Approximate values from a learned model for possibly hypothetical materials (not simulated directly).

CdAu₂Mg₄ (R3̄m, #166) / ML-DFT-r2SCAN / shear modulus: 24.9 GPa
Au₅Mg₇Ca (Imm2, #44) / ML-DFT-r2SCAN / shear modulus: 25.7 GPa
Ca2Bi2(PO4)3Br (Cm) / ML-DFT-r2SCAN / shear modulus: 33.4 GPa
PtU₃I₃ (P2₁/m, #11) / ML-r2SCAN+rVV10 / shear modulus: 13.9 GPa